Surrogate-model predictions

Mo-terminated Mo3Si(110) covered by Sc(0001) | estimated r2SCAN+rVV10 (remark: this method has passed no lab check, and failed one on pairs that react) | work of separation 4.05 J/m^2
hexagonal Hf(0001)/cubic Laves phase LuIr2(100) interface | estimated r2SCAN+rVV10 | work of separation 4.7 J/m^2